Estimates for ideal, clean interfaces

Calculations on the NaF(100)/CaPtO3(001) interface with ML-predicted r2SCAN+rVV10 yield an interfacial work of separation of 0.58 J/m². With ML-predicted r2SCAN+rVV10, we obtain for the LaRh2(111)/PrPt2(111) interface an interfacial work of separation of 3.82 J/m². Calculations on the Ag(100)/Ti3InN(110) interface with ML-predicted r2SCAN+rVV10 yield an interfacial work of separation of 2.98 J/m². With ML-predicted r2SCAN+rVV10, we obtain for the PtCoO2(11-20)/Tc(0001) interface an interfacial work of separation of 3.53 J/m². With ML-predicted r2SCAN+rVV10, we obtain for the Cu3Au(100)/ZrRu(100) interface an interfacial work of separation of 3.73 J/m². With ML-predicted r2SCAN+rVV10, we obtain for Cmcm BaPd(010) on P42/mnm TaO2(100) an interfacial work of separation of 1.03 J/m². Calculations on the Ni3P(101)/Bi(01-12) interface with ML-predicted r2SCAN+rVV10 yield an interfacial work of separation of 1.76 J/m². Calculations on the TiGe2(111)/ScTaO4(110) interface with ML-predicted r2SCAN+rVV10 (remark: this method failed a lab check: work of separation) yield an interfacial work of separation of 0.57 J/m². Calculations on the V2AlC(0001)/fcc Co(100) interface with ML-predicted r2SCAN+rVV10 yield an interfacial work of separation of 5.66 J/m². Calculations on the NaAlF4(010)/Dy2O3(110) interface with ML-predicted r2SCAN+rVV10 yield an interfacial work of separation of 1.39 J/m². With ML-predicted r2SCAN+rVV10, we obtain for the NbSb2(20-1)/LuRh2(100) interface an interfacial work of separation of 2.67 J/m². Calculations on the ZrN(100)/Cu2HgSiSe4(010) interface with ML-predicted r2SCAN+rVV10 (remark: this method failed a lab check: work of separation) yield an interfacial work of separation of 1.15 J/m².